Estimates for ideal, clean interfaces

surrogate r2SCAN+rVV10 run on TiO₂(110) [P4₂/mnm]/orthorhombic AlO₂H(100) interface finished: work of separation per unit area = 0.36 J m⁻²
surrogate r2SCAN+rVV10 run on cubic ScB₁₂(110)/tetragonal CoPt(100) interface finished: work of separation per unit area = 4.87 J m⁻²